ML-DFT-r2SCAN predicts that Ti2NiC (space group P2/m, #10) has an estimated energy gap of 0.00 eV.
ML-DFT-HSE06 gives the (001) face of FeLa2CaO6 (space group P-1, #2) (from the bulk band edges) an E_vac − E_VBM of 4.83 eV.